{"formula": "Ni(111) on top of rhombohedral trifluoride-type AlF3(11−20)", "xc": "ML-r2SCAN+rVV10", "remark": "this method failed a lab check", "interfacial cleavage energy [J m⁻²]": 0.32}
{"formula": "La(111) on KCl(110) (rock salt structure)", "xc": "ML-r2SCAN+rVV10", "remark": "this method failed a lab check", "interfacial cleavage energy [J m⁻²]": 0.51}
{"formula": "Sr(111) on Al-ended Ti3AlC2(0001) (312 MAX structure)", "xc": "ML-r2SCAN+rVV10", "remark": "this method failed a lab check", "interfacial cleavage energy [J m⁻²]": 1.52}
{"formula": "Y(0001) on Y2Si2O7(110) (thortveitite structure)", "xc": "ML-r2SCAN+rVV10", "remark": "this method failed a lab check", "interfacial cleavage energy [J m⁻²]": 1.49}
{"formula": "Pb(111) on top of monoclinic tungsten trioxide-type WO3(001)", "xc": "ML-r2SCAN+rVV10", "remark": "this method failed a lab check", "interfacial cleavage energy [J m⁻²]": 0.57}
{"formula": "Pb(001) on top of spinel-type ZnGa2O4(001)", "xc": "ML-r2SCAN+rVV10", "remark": "this method failed a lab check", "interfacial cleavage energy [J m⁻²]": 0.59}
{"formula": "Pd(001) on top of CrB-type NbB(010)", "xc": "ML-r2SCAN+rVV10", "remark": "this method failed a lab check", "interfacial cleavage energy [J m⁻²]": 4.94}
{"formula": "Pb(111) on top of C(111) (diamond type)", "xc": "ML-r2SCAN+rVV10", "remark": "this method failed a lab check", "interfacial cleavage energy [J m⁻²]": 0.48}